| compound | functional | remark | E_c − E_F at the interface [eV] |
|---|---|---|---|
| Pd (100)/1L GaTe contact | ML-r2SCAN+rVV10 with HSE06 band edges | this method failed a lab check | 0.98 |
| In (101)/1L GaTe contact | ML-r2SCAN+rVV10 with HSE06 band edges | this method failed a lab check | 0.41 |
| TiSe₂/1L ZrSe₂ contact | ML-r2SCAN+rVV10 with HSE06 band edges | this method failed a lab check | 0.54 |
| Ru (0001)/1L GeSe contact | ML-r2SCAN+rVV10 with HSE06 band edges | this method failed a lab check | 0.81 |
| monolayer ZrS3 on In(101) | ML-r2SCAN+rVV10 with HSE06 band edges | this method failed a lab check | 0.04 |
| VSe₂/1L α-In₂Se₃ (tetrahedral In down) contact | ML-r2SCAN+rVV10 with HSE06 band edges | this method failed a lab check | 1.12 |
| monolayer ZrNCl on Pd(111) | ML-r2SCAN+rVV10 with HSE06 band edges | this method failed a lab check | 0.27 |
| Nb₂CS₂/1L PdSe₂ contact | ML-r2SCAN+rVV10 with HSE06 band edges | this method failed a lab check | 1.73 |